Predictions of a model fitted to DFT (not first-principles results).

We ran ML-r²SCAN on the (100) tetragonal Gd8CdCo8Pb3 surface (P4/mbm, No. 127) and found that its work function is 3.31 eV.

We ran ML-r²SCAN on a learned potential's paths on Bi_i migration in cubic Ta4O3Bi (Pm-3m, No. 221) (path: the easiest) and found that its migration barrier is 0.70 eV.